Surrogate-model predictions

ML-predicted HSE06 run on monoclinic ZrO2, Re on Zr's site next to interstitial Mn (remark: shallow levels aren't counted) finished: transition level below conduction band (+2/+1) = 1.94 eV
ML-predicted HSE06 run on 4H-SiC, complex of Ta substituting for Si and substitutional Zn on the C sublattice (remark: shallow levels aren't counted) finished: transition level below conduction band (0/-1) = 1.81 eV
ML-predicted HSE06 run on α-Al2O3, substitutional titanium on the aluminum sublattice paired with an extra, interstitial iron atom (remark: shallow levels aren't counted) finished: +4/+3 thermodynamic level below the CBM = 7.11 eV
estimated HSE06 run on alpha-quartz SiO2 (P3221), Sn occupying one Si site next to an extra K atom between lattice sites (remark: shallow levels aren't counted) finished: energy of the +1/-1 transition below the conduction band bottom = 2.8 eV
ML-HSE06 run on ferroelectric orthorhombic HfO2, As_O-Sc_Hf pair (remark: shallow levels aren't counted) finished: energy of the +6/+4 transition below the conduction band bottom = 4.9 eV
surrogate HSE06 run on orthorhombic Si2N2O, Ba on the Si site next to a H_i interstitial (remark: shallow levels aren't counted) finished: depth of the +1/0 level below the CBM = 5.3 eV
ML-predicted HSE06 run on alpha-GaN, O_N substitutional defect and an extra Li atom between lattice sites on neighbouring sites (remark: shallow levels aren't counted) finished: +2/0 level below the conduction band minimum = 0.11 eV
surrogate HSE06 run on rock-salt MgO, Li substituting for Mg beside C substituting for Mg (remark: shallow levels aren't counted) finished: E_C − ε(-2/-3) = 0.5 eV
ML-estimated HSE06 run on β-Ga2O3, Ti replacing a Ga atom beside Mo on the Ga site (remark: shallow levels aren't counted) finished: transition level below conduction band (+3/+2) = 2.49 eV